About these data: all values are estimated by a machine-learned model of the named method and are neither calculated nor measured. Some random noise has been added.

With ML-predicted r²SCAN, the interface segregation energy (referenced to the dopant inside the semiconductor, negative if the best interface site attracts it) for the ruthenium interstitial at the buried interface of WNi₄ (relaxed from COD 1523560)-covered silicon(001) (remark: an idealized interface) is -1.7 eV.
In this work, the segregation energy (dopant energy at the best interface site minus that inside the semiconductor) for the S_i defect sitting between the tungsten film and the SiGe(001) surface (remark: an idealized interface) at the ML-predicted r²SCAN level is about -1.4 eV.
The ML-predicted r²SCAN number for the dopant segregation energy (positive if the dopant prefers the semiconductor interior to every interface site) of ruthenium at an interstitial site at the iridium (fcc)/germanium(001) interface (remark: an idealized interface) is -2.5 eV.
Turning to an interface between amorphous niobium pentoxide and silicon(001) containing one copper atom in an interstitial position (remark: an idealized interface; a learned potential made the glass), the ML-predicted r²SCAN best-site segregation energy (interface minus semiconductor interior) amounts to -1.4 eV.
With exchange and correlation described by ML-predicted r²SCAN, the interface segregation energy (referenced to the dopant inside the semiconductor, negative if the best interface site attracts it) for the NbNi₃ (relaxed from COD 1522733)/germanium(111) interface with substitutional tin (remark: an idealized interface) is -0.3 eV.
Note that the ML-predicted r²SCAN segregation energy (final minus initial energy as the dopant leaves the semiconductor interior for the best interface site) for amorphous Al₀.₆Ti₀.₄O₁.₇ on silicon(001) with tungsten at an interstitial site at the interface (remark: an idealized interface; a learned potential made the glass) is -0.1 eV.
Question: For sulfur occupying one Ge site at the interface between ZrGa₂ (relaxed from COD 1522709) and germanium(001) (remark: an idealized interface), what is the best-site segregation energy in ML-predicted r²SCAN? Answer: -3.2 eV.
For the segregation energy (dopant energy at the best interface site minus that inside the semiconductor) for zinc on a host lattice site at the interface of ScNiGa₂ (relaxed from COD 1522446) on silicon(001) (remark: an idealized interface), the ML-predicted r²SCAN value is -1.7 eV.
System: zinc at an interstitial site at the plane of contact between iridium oxide and silicon(110) (remark: an idealized interface); functional: ML-predicted r²SCAN; segregation energy (minimum dopant energy over interface sites minus its energy within the semiconductor): -1.2 eV.
For a single tantalum interstitial at the boundary between silicon(110) and a film of aluminum (remark: an idealized interface), the segregation energy expected from ML-predicted r²SCAN is about -2.49 eV.
